# A fitted model's guesses for known or invented materials (not calculations)

glassy MgO-BaO-ZrO₂-Al₂O₃ (27.4 mol% BaO, 16.8 mol% ZrO₂ and 5.3 mol% Al₂O₃, balance MgO) / ML-r2SCAN (remark: a learned potential made the glass) / static relative permittivity ε_r 14